Estimates, from a fitted model

Columns: ML-estimated fundamental gap [eV]; ML-estimated highest phonon frequency [THz]; ML-estimated Debye temperature [K]; ML-estimated shear modulus [gigapascals]
Sn0.5Ge0.5Se: 0.95, 6.47, 196, 17.1
Rb2LiScCl6: 5.77, 9.98, 238, 13.0
RbCe0.03Pr0.97Se2: 2.82, 5.05, 207, 20.9
BiSCl0.39I0.61: 1.66, 9.13, 146, 13.6
Bi5S7I: 1.12, 8.63, 174, 17.8
Ba0.99Ce2CoSn0.01S5: 1.28, 11.1, 272, 33.0
NaEr0.6Y0.4Se2: 3.08, 6.08, 251, 27.0
Cd0.91Zn0.09O: 2.59, 12.4, 342, 46.7
HClO4: 8.55, 67.3, 244, 6.9
Ni(SiP)3: 1.14, 15.4, 558, 66
Br3OV: 1.68, 26.4, 139, 6.1
K1.7Li0.3Dy2Mo3O10: 1.11, 24.2, 444, 67
Al0.06Ga0.94N: 3.45, 21.5, 635, 115
Ba3Y2(PS4)4: 3.39, 17.7, 252, 17.0
P-43n Rb4SiTe4: 2.22, 10.7, 121, 6.1
Na4Ti2In6O15: 3.41, 20.3, 429, 57
YbIS: 2.46, 8.69, 157, 15.1
CoH2Ti2O4: 0.78, 47.9, 538, 58
KBa5Sm6InTe16: 1.26, 5.39, 164, 17.4
BaMgSO: 4.15, 16.2, 322, 36.3
Na2Si2Hg3O8: 3.32, 29.1, 269, 27.3
BaK2GeS4: 3.79, 12.4, 225, 13.4
Nd2Cr3S5Br5: 1.47, 10.6, 225, 19.7
LiIn(SnSe3)2: 1.71, 9.71, 187, 14.0